Within ML-r2SCAN+U, Ni₂Pb₂Cr₂O₉ [P-3c1] is found to have a formation energy of -1.56 eV per atom.

Na5Ba6Cu5MgGe4Si2S24 [P1] was studied in ML-r2SCAN meta-GGA, where its modulus of rigidity equals 20.3 GPa.